RbSr<sub>2</sub>LiTcN<sub>5</sub> (P2<sub>1</sub>/m) was studied in ML-DFT-r2SCAN, where its static permittivity equals 12.
Within ML-DFT-r2SCAN, Sr3RuO5 (Immm) is found to have an estimated band gap of 0.0 eV.
Within ML-DFT-r2SCAN, the Mn<sub>2</sub>Co<sub>4</sub>SiAs(10-2) surface (P2<sub>1</sub>/m) is found to have a work function of 4.3 eV.
Within ML-DFT-r2SCAN, Ru as a dilute alloying solute in palladium (Fm-3m) is found to have a heat of solution from its element of 0.5 eV.
Within ML-HSE06 on a learned potential's paths, interstitial Y (Y<sub>i</sub>) diffusion in Y<sub>3</sub>AlO<sub>6</sub> (Ia-3) (ion charge: 3, path: the easiest) is found to have a migration barrier of 1.3 eV.
A neutral In vacancy in Y6Zn5In (Immm) (In-rich) was studied in ML-DFT-r2SCAN, where its defect formation energy equals 2.2 eV.
hexagonal CdS (11-20) on top of Ag2BaSnSe4 (001) was studied in ML-r²SCAN+rVV10 with HSE06 band edges, where its valence offset (film less substrate) equals -1.7 eV.
Within ML-r²SCAN+rVV10, SrAl<sub>3</sub>Cr<sub>5</sub>S<sub>12</sub> (P2<sub>1</sub>) is found to have a mean linear thermal expansion at 300 K of 10 ppm/K.
Within ML-GW (G0W0@r²SCAN), La<sub>3</sub>TaO<sub>7</sub> (Cmcm) is found to have an estimated band gap of 5.6 eV.
Within ML-DFT-r2SCAN, the (112) surface of HfTi12IrRu10 (I4/mmm) is found to have a work function of 3.8 eV.
LaYNi2B2 (I41/acd) was studied in ML-DFT-PBEsol, where its phonon-limited resistivity at 300 K equals 48 μΩ cm.
a-SiO<sub>2</sub>/(Ac,P)O<sub>x</sub>/a-HfO<sub>2</sub> (Ac:P = 75:25 in the interlayer) was studied in ML-DFT-r2SCAN (remark: a learned potential made the glass; this method failed a lab check; the HfO2 is largely crystalline), where its threshold shift equals -0.56 V.
Within ML-HSE06+D3, rubidium hydroxide (R3m) is found to have an energy of formation of -1.3 eV/atom.
Fm-3m KCl(100) on P42/nmc HfO2(001) was studied in ML-r²SCAN+rVV10 (remark: this method failed a lab check), where its work of separation equals 0.4 J/m².
Within ML-r²SCAN with HSE06 band edges, ZrNi on GaAs(001) (remark: this method failed a lab check) is found to have an electron barrier of 0.5 eV.
Ag<sub>4</sub>Au<sub>2</sub>Pd (Cmmm) was studied in ML-DFT-r2SCAN, where its plasma frequency equals 6.6 eV.
A substitutional F impurity at the Se site in RbAgSe<sub>4</sub> (P2<sub>1</sub>2<sub>1</sub>2<sub>1</sub>) was studied in ML-DFT-HSE06 (remark: further charges may be stable), where its transition level above valence band (0/-1) equals 0.8 eV.
Within ML-DFT-r2SCAN, Sr<sub>3</sub>CaNi<sub>20</sub>B<sub>8</sub> (Immm) (remark: without LO-TO splitting) is found to have a top optical phonon of 648 cm-1.
Within ML-r²SCAN with HSE06's shift, amorphous Si<sub>0.7</sub>Hf<sub>0.3</sub>O<sub>1.556</sub>N<sub>0.296</sub> (remark: a learned potential made the glass; this method failed a lab check) is found to have an estimated Tauc gap of 5.0 eV.
Au(001) on LaGaO3(100) (orthorhombic perovskite structure) was studied in ML-r²SCAN+rVV10 with HSE06 band edges, where its electron barrier equals 2.5 eV.
Within ML-DFT-r2SCAN, amorphous W53Ni17P20Si10 (remark: a learned potential made the glass) is found to have a density of 13.7 g/cm³.
Ca2Pt2Ag3Ga (Cm) was studied in ML-DFT-r2SCAN, where its plasma frequency equals 4.5 eV.
Within ML-r²SCAN+rVV10 with HSE06 band edges, the ScPdSb(110)/hexagonal GaN(11-20) interface is found to have a valence offset (film less substrate) of 2.3 eV.
Zr(0001) deposited on Pd-terminated PdCoO<sub>2</sub>(0001) (delafossite structure) was studied in ML-r²SCAN+rVV10 (remark: this method failed a lab check), where its work of separation equals 6.0 J/m².